Estimates from a network trained on simulations for possibly hypothetical materials (not simulated directly):

At the ML-r2SCAN level, CaAg2Ga2 (I4/mmm) shows a spin-orbit-corrected cohesive energy E_coh of 3.00 eV/atom.

At the ML-r2SCAN level, Pd2AgAl3 (P4/mmm) shows a spin-orbit-corrected cohesive energy E_coh of 4.25 eV/atom.

According to ML-r2SCAN, Os3PtAl4 (P4/mmm) has a spin-orbit-corrected cohesive energy E_coh of 5.90 eV/atom.

At the ML-r2SCAN level, LaPt2In3 (Pn-3m) shows a spin-orbit-corrected cohesive energy E_coh of 4.26 eV/atom.

At the ML-r2SCAN level, MgPt3Ga3 (R-3) shows a spin-orbit-corrected cohesive energy E_coh of 4.33 eV/atom.

According to ML-r2SCAN, ZrGa6Fe9SnPt6 (Ima2) has a spin-orbit-corrected cohesive energy E_coh of 4.62 eV/atom.

At the ML-r2SCAN level, AuRuIrSn (F-43m) shows a spin-orbit-corrected cohesive energy E_coh of 4.65 eV/atom.

According to ML-r2SCAN, Ca4Mn2AgMo3N4 (Amm2) has a spin-orbit-corrected cohesive energy E_coh of 4.58 eV/atom.

At the ML-r²SCAN+rVV10 level, C7H5NO5Cd (P21/c) shows a spin-orbit-corrected cohesive energy E_coh of 5.14 eV/atom.

According to ML-r²SCAN+rVV10, Y6RhS5 (F-43m) has a spin-orbit-corrected cohesive energy E_coh of 5.89 eV/atom.

According to ML-r2SCAN, PdPtAg4 (P-62m) has a spin-orbit-corrected cohesive energy E_coh of 3.50 eV/atom.

At the ML-r2SCAN level, La2Pd3RhSn4 (P-4m2) shows a spin-orbit-corrected cohesive energy E_coh of 4.61 eV/atom.

At the ML-r2SCAN level, Zn2GaCu11Au2 (Pm) shows a spin-orbit-corrected cohesive energy E_coh of 3.55 eV/atom.

At the ML-r2SCAN level, Sn8TeSe7S4 (C2/m) shows a spin-orbit-corrected cohesive energy E_coh of 3.16 eV/atom.

According to ML-r2SCAN, Cu6AgNi5 (Cmmm) has a spin-orbit-corrected cohesive energy E_coh of 4.02 eV/atom.

At the ML-r2SCAN level, ZnAu2(SO4)4 (Fdd2) shows a spin-orbit-corrected cohesive energy E_coh of 4.01 eV/atom.